crystal & space group & case & theory & remark & result \\
\hline
Sc2Si4SnS13 & P65 & - & ML-r2SCAN & - & estimated energy gap 1.82 eV \\
Pt & #213 & dilute Sc impurity & ML-r2SCAN & - & enthalpy of solution from the pure element -4.34 eV \\
(121) Na2ZrO3 surface & #74 & - & ML-r2SCAN & - & surface energy 0.87 J/m^2 \\
Ag3Bi7S12 & C2/m & interstitial H & an ML model of the study of a defect (r2SCAN+rVV10, against HSE06's band edges) & further charges may be stable & formation energy of the defect with the Fermi level at mid-gap, under growth conditions that favour it 0.80 eV \\
SmMg2Pt & #63 & - & ML-r2SCAN & - & bulk modulus B 69 GPa \\
monolayer PbI2 on In(101) & - & - & ML-r2SCAN+rVV10 & - & unrelaxed work of separation W_sep 0.26 J/m^2 \\
Si(111) with an Y3Au2 overlayer, with segregated Ti & - & - & ML-r2SCAN with HSE06 band edges & this method failed a lab check & ΦBn 0.26 eV \\
C24H16CuF6O4 & #2 & Cu_C + C_Cu antisite pair, charge: 0 & ML-r2SCAN & - & formation energy of a close antisite pair 2.59 eV \\
(122) Ag5VS4F2 surface & #38 & from the bulk band edges & ML-r2SCAN & - & VBM depth below vacuum 5.91 eV \\
Co2Pd3O8 & #31 & - & ML-r2SCAN, with HSE06's ε∞ & - & low-frequency dielectric constant 13.3 \\
Ba2SnAs2 & #14 & V_As & ML-HSE06 & further charges may be stable & (0/+) thermodynamic transition level above the valence band edge 0.65 eV \\
Fm-3m LaSe(100) on I-43d Bi4Ge3O12(110) & - & - & ML-r2SCAN+rVV10 with HSE06 band edges & this method failed a lab check & ΦBn 1.27 eV \\
BaNi2Zn & R-3m & (0001) surface & ML-RPBE & - & H adsorption energy (RPBE) -0.44 eV \\
P4/mmm NbRu(101) on I4/mmm Ca4As2O(001) & - & - & ML-r2SCAN+rVV10 & this method failed a lab check & work of separation 1.65 J/m^2 \\
amorphous Zr62W38 oxide & - & - & ML-r2SCAN+rVV10 & a learned potential made the glass & formation energy per atom -3.01 eV/atom \\
amorphous Si46B20P19Al15 oxide & - & - & ML-r2SCAN with HSE06's shift & a learned potential made the glass; this method failed a lab check & estimated band gap energy by the Tauc method 7.59 eV \\
Sr2SiO4 & #139 & N_O & ML-HSE06 & further charges may be stable & (-/0) thermodynamic transition level above the valence band edge 2.25 eV \\
(001) RuOF2 surface & #14 & - & ML-r2SCAN & - & surface energy 0.43 J/m^2 \\
FeNiAs2 & #62 & - & ML-r2SCAN & - & intrinsic resistivity at 300 K 38.7 μΩ·cm \\
Ir(111) on Ta2Si(112) (CuAl2 structure) & - & - & ML-r2SCAN+rVV10 & this method failed a lab check & work of separation 5.31 J/m^2 \\
CaCu2O4 & #88 & - & ML-r2SCAN, quasi-harmonic to first order & - & mean linear thermal expansion coefficient at 300 K from r2SCAN 8.4 10⁻⁶/K \\
TaS2 contact to single-layer BiOI & - & - & ML-r2SCAN+rVV10 with HSE06 band edges & this method failed a lab check & ΦBn 1.22 eV \\
Ba3Ti4NiGeO11 & #36 & V_Ba & ML-HSE06 & further charges may be stable & (-/0) thermodynamic transition level above the valence band edge 0.28 eV \\
MgZn3S4 & #115 & Zn_i, defect formation energy minimized over growth conditions & ML-r2SCAN+rVV10 with HSE06 band edges & further charges may be stable & defect formation energy at mid-gap 1.96 eV \\
(0001) Zr4O surface & #166 & - & ML-PBEsol & - & surface energy 1.74 J/m^2 \\
ZnTe(110) with a ZrNi3 overlayer & - & - & ML-r2SCAN & - & γ_int 0.95 J/m^2 \\
InGaAs2 & #122 & Ga_In + In_Ga antisite pair, charge: 0 & ML-r2SCAN+rVV10 & - & formation energy of a close antisite pair 0.07 eV \\
SrHf2Ag2SnTe8S4 & #23 & - & ML-r2SCAN & - & optical dielectric constant 11.2 \\
ScIn3S6 & #11 & - & ML-r2SCAN & - & electron effective mass m* 0.70 m_0 \\
Ba2Pd4GaSi3 & #115 & - & ML-r2SCAN & - & estimated energy gap 0.00 eV \\
(010) Li3InSb2 surface & #72 & - & an ML model of the study of adsorption in HSE06+D4 (starting from r2SCAN's structures) & - & HSE06+D4 adsorption energy of oxygen 0.14 eV \\
Ge(111) with a Ni2In overlayer & - & - & ML-r2SCAN & - & γ_int -0.08 J/m^2 \\